Machine-learning estimates, not calculations

NaCl-type ThGe(100)/bcc W(100); surrogate r2SCAN+rVV10; work of separation W_sep: 3.5 J/m²
tetragonal Cr5B3(001)/cubic CoGa(110); surrogate r2SCAN+rVV10; work of separation W_sep: 4.7 J/m²
orthorhombic PtSi(011)/hexagonal Ta2GaC(0001); surrogate r2SCAN+rVV10; work of separation W_sep: 3.9 J/m²
C2/m Nb2Se(100) on P213 OsSi(110); surrogate r2SCAN+rVV10 (remark: this method failed a lab check: work of separation); work of separation W_sep: 2.5 J/m²